ML-r2SCAN meta-GGA predicts that neutral V_Se in monoclinic iron tantalum selenide (FeTa₂Se₄) [C2/m] (Se-rich regime) has a defect formation energy of 3.27 eV. ML-r2SCAN meta-GGA gives neutral V_Sm in rhombohedral samarium titanium molybdenum oxide (Sm₂TiMo₄O₁₇) [R3m] (Sm-rich regime) a defect formation energy of 14.63 eV. ML-r2SCAN meta-GGA gives neutral V_S in monoclinic HgAg₂SiTe₂S₂ [C2] (S-rich regime) a defect formation energy of 1.77 eV. ML-r2SCAN meta-GGA gives neutral V_Y in cubic YAu₂ intermetallic [Fd3̄m] (Y-rich regime) a defect formation energy of 2.44 eV. ML-r2SCAN meta-GGA predicts that a neutral S vacancy in ZnHg3S4 [R3m] (S-rich) has a defect formation energy of 1.13 eV. ML-r2SCAN meta-GGA predicts that neutral V_N in monoclinic indium zirconium nitride (InZr₃₉N₄₀) [Cm] (N-rich regime) has a defect formation energy of 1.40 eV. ML-r2SCAN meta-GGA gives neutral V_O in trigonal yttrium tungsten oxide (Y₂WO₆) [P321] (O-rich regime) a defect formation energy of 5.78 eV. ML-r2SCAN meta-GGA predicts that a neutral Se vacancy in Ag2MgSnSe4 [I-4] (Se-rich) has a defect formation energy of 1.94 eV. ML-r2SCAN meta-GGA predicts that a neutral Ge vacancy in HfCu2Ge2 [I4/mmm] (Ge-rich) has a defect formation energy of 0.36 eV. ML-r2SCAN meta-GGA predicts that neutral V_Ga in orthorhombic gallium selenide (Ga₂Se₃) [Fddd] (Ga-rich regime) has a defect formation energy of 2.80 eV. ML-r2SCAN+rVV10 gives neutral V_Zr in monoclinic ZrCs₂Se₂S [C2/m] (Zr-rich regime) a defect formation energy of 6.65 eV. ML-r2SCAN meta-GGA gives neutral V_B in tetragonal barium yttrium boride (Ba₃YB₂₄) [P4/mmm] (B-rich regime) a defect formation energy of 3.98 eV.